Estimates for ideal, clean interfaces

When a film of Nb₅Te₄ (110) on ZrRu (110) is calculated with ML-estimated r²SCAN+rVV10, the separation work is 1.89 J/m2.

We ran ML-estimated r²SCAN+rVV10 on a film of RuO₂ (100) on body-centered cubic W (100) and found that its separation work is 4.83 J/m2.

We ran ML-estimated r²SCAN+rVV10 on a film of Pt (111) on Co₂MnSi (111) and found that its separation work is 4.84 J/m2.

When a film of Pa (110) on WS₂ (0001) is calculated with ML-estimated r²SCAN+rVV10 (remark: this method failed a lab check: work of separation), the separation work is 1.93 J/m2.